## SiO₂ covered by crystalline Zr₃AlC₄
ML-r²SCAN results
remark: a learned potential made the glass
unrelaxed work of separation: 2.22 J/m^2

## HfO₂ covered by largely disordered Al₃Ir, with 4.5 interfacial O atoms per nm²
ML-r²SCAN results
remark: a learned potential made the glass
unrelaxed work of separation: 3.51 J/m^2

## HfO₂ covered by Ru₃Tl
ML-r²SCAN results
remark: a learned potential made the glass
unrelaxed work of separation: 0.58 J/m^2

## NbV on amorphous HfO2 with 4.5 O/nm² between them
ML-r²SCAN results
remark: a learned potential made the glass
unrelaxed work of separation: 3.21 J/m^2

## HfO₂ covered by Ru₃Nb
ML-r²SCAN results
remark: a learned potential made the glass
unrelaxed work of separation: 2.43 J/m^2

## HfO₂ covered by Ti₃Sb
ML-r²SCAN results
remark: a learned potential made the glass
unrelaxed work of separation: 2.29 J/m^2

## SiO₂ covered by Pt₃Co
ML-r²SCAN results
remark: a learned potential made the glass
unrelaxed work of separation: 0.49 J/m^2

## ZrO₂ covered by crystalline MoWC₂, with 7 interfacial O atoms per nm²
ML-r²SCAN results
remark: a learned potential made the glass
unrelaxed work of separation: 2.77 J/m^2